Crystal, Space group, Case, Functional, Remark, Result
AlNbO4, I41/a, -, ML-r2SCAN meta-GGA, -, polaron effective mass mp* (holes) 5.6 m_0
Tb₄Y₆Te₁₅, "C2/m, monoclinic", "native Te interstitial (Teᵢ), in the growth limit that most favours this defect", ML-r2SCAN+rVV10 with HSE06 band edges, further charges may be stable, "E_f(q = +2, EF = E_VBM) 0.95 eV"
MgAl2Si2O8, P-1, -, ML-r2SCAN meta-GGA, -, stabilisation energy of the electron polaron 178 meV
Y4AsTe3, I4/mmm, -, ML-r2SCAN+rVV10, -, longitudinal speed of sound 4.41 km/s